crystal	space group	case	functional	result
Ba2CuGa2	C2/c	-	ML-r²SCAN	volume-normalized absorption cross section of a small nanosphere in water (700–1350 nm) 6.03 μm²/μm³
Rh6GeP4	P-6m2	-	ML-r²SCAN	single-crystal elastic constant C33 291 GPa
ZrF2Cl2	P2/c	-	ML-r2SCAN + spin-orbit coupling	spin splitting of the conduction band 0.0 meV
Ta3Mn6NbO20	P4/mmm	-	ML-r2SCAN+U	maximum local moment m_max 3.38 μ_B
Ag2ZnSiS4	Cm	-	ML-r2SCAN+rVV10	estimated direct gap E_g,dir with spin-orbit coupling included 1.90 eV
Y12Ge2As6PSe3	P2/m	-	ML-r²SCAN	modulus of elasticity 128 GPa
BaCuSi2BS7	P31	-	ML-HSE	below-gap reflectance 0.151
ZnSb2F12	C2	-	ML-r2SCAN+rVV10	vibrational zero-point energy 57.4 meV per atom
YAuFeIn	F-43m	-	ML-r²SCAN	633 nm reflectance 57.6 %
Ca2InRhO6	P21/c	(010) surface, from the bulk band edges	ML-HSE	conduction band minimum below the vacuum level 4.90 eV
Sr2Ag2BiAs	P-6m2	-	ML-r2SCAN+rVV10	single-crystal elastic constant C13 22 GPa
Fe2Al6O5(LaO3)4	Cm	-	ML-r²SCAN	estimated hydrostatic deformation potential of the gap (dE_g/dlnV) 2.10 eV